Machine-learning estimates, not calculations

Compound, Case, Functional, Reaction energy gain for S_Si(+1) + Sn_Si(0) → S_Si–Sn_Si(+1) [eV]
4H-SiC, Sn occupying one Si site immediately neighbouring substitutional S on the Si site, surrogate HSE06, 0.09